Estimates, from a fitted model

Columns: ML-estimated fundamental gap [electron volts]; ML-estimated volume per atom [Å^3]; ML-estimated volume modulus [gigapascals]; ML-estimated elastic modulus E [GPa]; ML-estimated melting point [kelvins]
AgTlTb$_2$Se$_4$ = 1.5, 26.2, 51, 63, 1461
AgVRb$_2$O$_4$ = 2.9, 18.86, 36, 30.7, 1050
Ni$_3$V$_3$DyO$_{12}$ = 2.2, 11.72, 120, 148, 1595
ZnK3Br5 = 5.5, 32.9, 13, 18.1, 767
Pb$_2$MnS$_4$ = 1.1, 23.6, 36, 42.6, 1081
LiTa$_3$Bi$_{3.4}$Lu$_{0.6}$O$_{12}$ = 3.6, 13.38, 100, 130, 1545
K$_3$NaSi$_{2.7}$Ge$_{0.3}$Se$_8$ = 2.5, 28.7, 17, 23.9, 850
Pd0.7Pt0.3Se2 = 0.63, 20.4, 51, 65, 1051
RbGaSn0.01Ge0.99O4 = 5.2, 16.52, 50, 64, 1410
Zn$_3$PrAs$_3$ = 0.32, 21.6, 65, 93, 1391
CuIn$_{0.94}$Al$_{0.06}$Se$_2$ = 1.1, 24.1, 57, 60, 1222
CsIn0.42W1.58O6 = 3.7, 16.47, 55, 74, 1294
KSbAs$_2$Se$_6$ = 1.5, 28.0, 19, 24.7, 711
CoEuBaO$_4$ = 1.8, 14.19, 110, 130, 1730
Mo$_3$Ni$_2$S$_8$ = 0.58, 16.13, 80, 120, 1316
Sm$_{0.95}$La$_{0.05}$VO$_4$ = 3.6, 14.11, 120, 123, 2017
Cu$_2$V$_{1.9}$Ti$_{0.1}$O$_7$ = 2.1, 12.76, 71, 85, 1261
Tl$_6$SeF$_4$ = 2.0, 23.5, 25, 26.6, 723
CuSbPbS0.8Se2.2 = 1.0, 24.8, 34, 42.1, 823
LiCaFe$_{0.03}$Al$_{0.97}$F$_6$ = 7.3, 11.74, 69, 93, 1133
CsZr0.2W1.8O6 = 3.4, 15.89, 71, 95, 1334
V$_2$Mn$_2$CaO$_8$ = 2.0, 12.65, 90, 105, 1460
Cr0.6Al0.4S1.95 = 1.3, 18.20, 51, 83, 1275
Ho$_2$CaB$_2$H$_{14}$ = 3.5, 9.01, 51, 76, 962